Machine-learning estimates, not calculations

{"formula": "GaAs", "case": "interstitial C atom with charge -1, zinc-blende", "xc": "estimated r2SCAN", "migration barrier [eV]": 0.85}
{"formula": "antiferrodistortive SrTiO3", "case": "As_Ti substitution paired with a Co interstitial", "xc": "ML-HSE06", "fixed-charge binding energy (q = -1) [eV]": 0.35}
{"formula": "wurtzite AlN", "case": "Cl on N's site next to interstitial Mn", "xc": "ML-predicted HSE06", "charge-conserving binding energy for Cl_N(+2) + Mn_i(+2) → Cl_N–Mn_i(+4) [eV]": -1.97}
{"formula": "3C-GaP", "case": "Ag on Ga's site next to Y on Ga's site", "xc": "ML-estimated HSE06", "remark": "shallow levels aren't counted", "E(0/-1) − E_VBM [eV]": 0.34}
{"formula": "Ga2O3", "sg": "C2/m", "case": "Nb migration by the interstitial mechanism, β-phase, charge +5", "xc": "ML-predicted r2SCAN", "migration barrier [eV]": 1.5}
{"formula": "2H-MoS2", "case": "extra, interstitial Cu atom beside substitutional B on the Mo sublattice", "xc": "ML-predicted HSE06", "binding energy (positive if they attract) (Fermi level at mid-gap) [eV]": 1.6}
{"formula": "rutile TiO2", "sg": "P42/mnm", "case": "Be_i-Ni_i complex", "xc": "estimated HSE06", "E_B (neutral) [eV]": 0.1}
{"formula": "hafnon, HfSiO4", "case": "In_Hf-V_Hf pair", "xc": "ML-estimated HSE06", "energy gain upon In_Hf(-1) + v_Hf(-4) → In_Hf–v_Hf(-5) [eV]": -1.24}
{"formula": "ZrSiO4", "sg": "I41/amd", "case": "Ag on Zr's site next to Ga on Si's site", "xc": "surrogate HSE06", "binding energy, neutral complex from neutral partners [eV]": 0.58}
{"formula": "Si2N2O", "sg": "Cmc21", "case": "As on N's site next to C on Si's site", "xc": "ML-HSE06", "binding energy (positive if they attract) (Fermi level at the conduction band's bottom) [eV]": 1.48}
{"formula": "HfZrO4", "sg": "Pc", "case": "nearest-neighbour pair of Zn at a site normally held by Zr and the Si_Zr substitutional defect, an ordered alloy", "xc": "ML-predicted HSE06", "remark": "shallow levels aren't counted", "transition level below conduction band (-2/-4) [eV]": 0.24}
{"formula": "Si-I", "case": "Cr_i defect immediately neighbouring Cr at an interstitial site", "xc": "estimated HSE06", "binding energy of the neutral pair [eV]": 0.98}
{"formula": "SiC", "sg": "P63mc", "case": "Sr_C + V_C complex, q = -4, 4H", "xc": "estimated HSE06", "long-range migration barrier [eV]": 4.35}
{"formula": "hexagonal BN", "case": "Fe at an interstitial site next to a single Li interstitial", "xc": "ML-predicted HSE06", "remark": "shallow levels aren't counted", "distance of the +1/0 level below the conduction band [eV]": 1.56}
{"formula": "InGaZnO4", "sg": "P2/m", "case": "complex of substitutional Be on the In sublattice and Sn on the Ga site, an ordered alloy", "xc": "ML-predicted HSE06", "remark": "shallow levels aren't counted", "E(+2/+1) − E_VBM [eV]": 0.11}
{"formula": "zinc-blende BAs", "case": "+2 state of Hf_B with a neighbouring V_B", "xc": "surrogate r2SCAN", "hopping barrier for long-range diffusion [eV]": 3.64}
{"formula": "2H-WS2", "sg": "P63/mmc", "case": "1NN complex of one N atom in place of a host S atom with Si occupying one W site", "xc": "ML-predicted HSE06", "remark": "shallow levels aren't counted", "thermodynamic charge transition level (-1/-2) from the valence band [eV]": 0.9}
{"formula": "zinc-blende ZnTe", "case": "Mn on Zn moving with a neighbouring V_Zn, q = -2", "xc": "surrogate HSE06", "activation energy for migration [eV]": 1.34}
{"formula": "zinc-blende CdTe", "case": "interstitially diffusing Ca [+2]", "xc": "ML-predicted r2SCAN", "kinetic barrier to long-range diffusion [eV]": 0.92}
{"formula": "wurtzite ZnO", "case": "sodium replacing a zinc atom next to niobium substituting for zinc", "xc": "surrogate HSE06", "Fermi-level-dependent binding energy at the valence band's top [eV]": 1.47}
{"formula": "monoclinic ZrO2", "case": "nearest-neighbor pair of Si substituting for Zr and Si at an O site", "xc": "ML-predicted HSE06", "association energy for Si_O(+2) + Si_Zr(0) → Si_O–Si_Zr(+2) [eV]": 3.04}
{"formula": "α-quartz SiO2", "sg": "P3221", "case": "complex of S substituting for O and a F_i interstitial", "xc": "surrogate HSE06", "remark": "shallow levels aren't counted", "ε(+2/+1) referenced to the valence band edge [eV]": 0.43}
{"formula": "monoclinic HfO2", "case": "first-neighbour pair formed by Ni at a site normally held by Hf and Ba at a site normally held by Hf", "xc": "ML-predicted HSE06", "remark": "shallow levels aren't counted", "+1/0 thermodynamic level (from VBM) [eV]": 0.59}
{"formula": "SiGe", "case": "P atom at an interstitial site in charge state 0, ordered zinc-blende", "xc": "surrogate r2SCAN", "migration barrier [eV]": 0.53}
{"formula": "Sc2O3", "case": "+2 state of interstitial Re atoms, bixbyite", "xc": "ML-predicted HSE06", "long-range migration barrier [eV]": 2.23}
{"formula": "zinc-blende GaSb", "case": "In_Ga-Te_Sb complex", "xc": "surrogate HSE06", "pair binding energy at total charge +1 [eV]": 0.09}
{"formula": "wurtzite BeO", "case": "nearest-neighbour pair of F substituting for O and the Si_Be substitutional defect", "xc": "estimated HSE06", "energy gain upon F_O(+1) + Si_Be(0) → F_O–Si_Be(+1) [eV]": 1.46}
{"formula": "C", "sg": "Fd-3m", "case": "I-on-C substitution and substitutional Al on the C site side by side", "xc": "ML-predicted HSE06", "binding energy (attraction positive) for Al_C(-1) + I_C(-1) → Al_C–I_C(-2) [eV]": 0.21}
{"formula": "hexagonal La2O3", "case": "complex of C in place of one La atom and an extra, interstitial N atom", "xc": "ML-predicted HSE06", "remark": "shallow levels aren't counted", "energy of the +3/+2 transition above the valence band top [eV]": 2.03}
{"formula": "bixbyite Y2O3", "case": "nearest-neighbour configuration of Ba on the Y sublattice and N substituting for O", "xc": "estimated HSE06", "remark": "shallow levels aren't counted", "transition level above valence band (+3/+1) [eV]": 1.62}
{"formula": "α-Al2O3", "case": "complex of a Fe atom occupying an Al site and an O_i interstitial", "xc": "estimated HSE06", "remark": "shallow levels aren't counted", "+2/+1 charge-state transition energy above the VBM [eV]": 0.51}
{"formula": "wurtzite GaN", "case": "Cd replacing a Ga atom paired with substitutional Nb on the Ga sublattice", "xc": "surrogate HSE06", "binding energy (positive if they attract) (between neutral defects) [eV]": 2.92}